Surrogate-model predictions for possibly hypothetical materials

- interface of InxGa1−xSb (x = 0.4375) with CdSe on a (001) AlAs0.25Sb0.75 substrate: ML-HSE06 + spin-orbit coupling (remark: this method failed a lab check) barrier height for electrons going from In0.4375Ga0.5625Sb to CdSe -0.59 eV
- interface of In0.6875Ga0.3125As0.8125P0.1875 with Al0.625Ga0.375As0.8125Sb0.1875 on a (001) GaAs substrate: ML-HSE06 + spin-orbit coupling (remark: this method failed a lab check) barrier height for electrons going from In0.6875Ga0.3125As0.8125P0.1875 to Al0.625Ga0.375As0.8125Sb0.1875 0.70 eV
- interface of CdSe with ZnSe1−xTex (x = 0.625) on a (001) Zn0.1875Cd0.8125Se substrate: ML-HSE06 + spin-orbit coupling (remark: this method failed a lab check) barrier height for electrons going from CdSe to ZnSe0.375Te0.625 1.00 eV
- interface of Al0.0625Ga0.9375As0.4375Sb0.5625 with InAs on a (110) GaAs0.4375Sb0.5625 substrate: ML-HSE06 + spin-orbit coupling (remark: this method failed a lab check) barrier height for electrons going from Al0.0625Ga0.9375As0.4375Sb0.5625 to InAs -0.61 eV